Estimated by a model fitted to DFT

Within estimated r2SCAN+rVV10, monoclinic In6S7(100) covered by orthorhombic HfGe2(021) (remark: this method failed a lab check: work of separation) is found to have a work of separation (WoS) of 1.42 J/m2.
P-3m1 TiTe2(0001) on P4/mbm Nb3B2(100) was studied in estimated r2SCAN+rVV10, where its work of separation (WoS) equals 1.76 J/m2.